Rough figures, taken from calculations and perturbed at random.

For Sc in place of Al, Ga or In at the interface of In0.5Al0.5As on In0.5Ga0.5As(001) (0.72×10¹⁴ per cm²), the shift of the band offsets (In0.5Al0.5As less In0.5Ga0.5As) at the approximate r2SCAN level of theory is about 0.00 eV.
The shift of the band offsets (Si less Si0.75Ge0.25) for Sn in place of Ge or Si at the interface of Si on Si0.75Ge0.25(001) (0.41×10¹⁴ per cm²) (remark: the alloy is an ordered stand-in), according to approximate r2SCAN, is about 0.0 eV.
Q: What is the approximate r2SCAN shift of the band offsets (Ge less Si) for O as an interstitial at the interface of Ge on Si(110) (0.8×10¹⁴ per cm²)? A: 0.0 eV.
The shift of the band offsets (Si0.5Ge0.5 less Ge) that approximate r2SCAN assigns to Sn in place of Ge or Si at the interface of Si0.5Ge0.5 on Ge(001) (1.55×10¹⁴ per cm²) (remark: the alloy is an ordered stand-in) is 0.02 eV.
For reference, the approximate HSE06 shift of the band offsets (Si0.75Ge0.25 less Si) for a substitutional N impurity (Ge or Si site) at the Si0.75Ge0.25-on-Si(001) interface (incorporated dose: 1.69x10^14 at/cm2) (remark: another sort of site lies lower; the alloy is an ordered stand-in; a nearly equal site gives another shift) is 0.06 eV.
For indium substituted for aluminum or gallium at the interface between AlAs and the GaAs(001) substrate (incorporated dose: 1.56x10^14 at/cm2), approximate r2SCAN gives the shift of the band offsets (AlAs less GaAs) as 0.0 eV.
We report the approximate r2SCAN shift of the band offsets (Ge less Si0.25Ge0.75) for interstitial oxygen at the interface of germanium grown on (001)-oriented Si0.25Ge0.75 (incorporated dose: 0.79x10^14 at/cm2) (remark: the alloy is an ordered stand-in) as about 0.0 eV.
For the shift of the band offsets (Si0.75Ge0.25 less Si) for an interstitial oxygen impurity at the film-substrate interface of Si0.75Ge0.25 on Si(110) (incorporated dose: 0.6x10^14 at/cm2) (remark: the alloy is an ordered stand-in), the approximate r2SCAN value is 0.02 eV.
Within the approximate r2SCAN approximation, the shift of the band offsets (In0.5Al0.5As less InP) for gallium substituted for aluminum or indium at the interface between In0.5Al0.5As and the InP(001) substrate (incorporated dose: 0.72x10^14 at/cm2) takes the value about -0.03 eV.
